C4 Cr1 Ge2 Mg1 (Pmn21) by ML-r2SCAN -> mean polar LO phonon energy 72.6 meV